Learned estimates of DFT results for known or invented materials:

* Hf15Nb3P2N13 (P1): ML-r²SCAN compression modulus 246 GPa